Estimated by a model fitted to DFT

crystal & theory & remark & interfacial work of separation [J/m2] \\
\hline
R-3c TeO3(01-12) on P63mc ZnO(10-10) & ML-r2SCAN+rVV10 & - & 1.65 \\
Mo5Si3(110) deposited on Mo5Ge3(110) & ML-r2SCAN+rVV10 & - & 5.4 \\
HfGeO4(001) deposited on Ca3BiN(100) & ML-r2SCAN+rVV10 & - & 1.99 \\
I41/amd Mo2N(001) on Im-3m Na(100) & ML-r2SCAN+rVV10 & - & 1.08 \\
Cu3Au(111) in contact with Sn-terminated SrSnO3(010) & ML-r2SCAN+rVV10 & this method failed a lab check: a work of adhesion's change between two substrates & 1.46 \\
Li(110) in contact with MoSi2(110) & ML-r2SCAN+rVV10 & this method has passed no lab check, and failed one on pairs that react & 1.85 \\
P-3m1 BaMg2Bi2(10-11) on I-42d CuAlS2(101) & ML-r2SCAN+rVV10 & - & 0.65 \\
P-6m2 MoP(10-11) on P4/mmm Sr2Nb5O9(001) & ML-r2SCAN+rVV10 & - & 2.05 \\
FeAl3Si2(100) deposited on Hf3AlN(001) & ML-r2SCAN+rVV10 & - & 2.79 \\
Pt(001) on B-ended NbB2(0001) (aluminium diboride structure) & ML-r2SCAN+rVV10 & this method has passed no lab check, and failed one on pairs that react & 4.66 \\
Rh2S3(100) deposited on ZnSe2(100) & ML-r2SCAN+rVV10 & - & 1.07 \\
Li(110) in contact with V-terminated SrVO3(001) & ML-r2SCAN+rVV10 & this method has passed no lab check, and failed one on pairs that react & 2.18 \\
Ta(110) deposited on HfSe2(0001) & ML-r2SCAN+rVV10 & this method failed a lab check: work of separation & 1.52 \\
Pm-3m Ti3AlN(110) on Cmcm LaRh(111) & ML-r2SCAN+rVV10 & - & 3.15 \\
P-3m1 Ta2C(0001) on P63/mmc Ho(10-11) & ML-r2SCAN+rVV10 & - & 3.35 \\
WSi2(001) deposited on Mo5Si3(110) & ML-r2SCAN+rVV10 & - & 3.85 \\
TaGe2(0001) deposited on Hf3Al3C5(0001) & ML-r2SCAN+rVV10 & - & 2.94 \\
CoSi(111) deposited on NdMg2(111) & ML-r2SCAN+rVV10 & - & 3.59 \\
TbTe(100) deposited on LiPd(10-10) & ML-r2SCAN+rVV10 & - & 1.9 \\
Ba3SnO(100) deposited on Y2C3(100) & ML-r2SCAN+rVV10 & - & 1.43 \\
IrO2(101) deposited on Ti3AlN(110) & ML-r2SCAN+rVV10 & - & 6 \\
Sc3InN(110) deposited on Ag(100) & ML-r2SCAN+rVV10 & - & 2.01 \\
ScPt(110) deposited on Ba2MgWO6(110) & ML-r2SCAN+rVV10 & this method failed a lab check: work of separation & 1.61 \\
P63/mmc InGaO3(11-20) on I-42d AgGaS2(101) & ML-r2SCAN+rVV10 & - & 1.14 \\
Sc(0001) in contact with WC-terminated W2C(110) & ML-r2SCAN+rVV10 & this method has passed no lab check, and failed one on pairs that react & 4.36 \\
PdTe(0001) deposited on BaAgSb(0001) & ML-r2SCAN+rVV10 & this method failed a lab check: work of separation & 1.07 \\
IrGe4(0001) deposited on Na(111) & ML-r2SCAN+rVV10 & - & 1.44 \\
ZrSiS(001) deposited on ZrB2(11-20) & ML-r2SCAN+rVV10 & - & 1.58 \\
Pd(111) deposited on Ba2ZnSb2(010) & ML-r2SCAN+rVV10 & this method failed a lab check: work of separation & 2.07 \\
P-3m1 HfTe2(0001) on Pmn21 Cu2HgSiSe4(010) & ML-r2SCAN+rVV10 & this method failed a lab check: work of separation & 0.3 \\
MoSi2(001) deposited on YZn(100) & ML-r2SCAN+rVV10 & - & 3.68 \\
Ti5Si3(10-10) deposited on BaSnF6(01-12) & ML-r2SCAN+rVV10 & this method failed a lab check: work of separation & 3.68 \\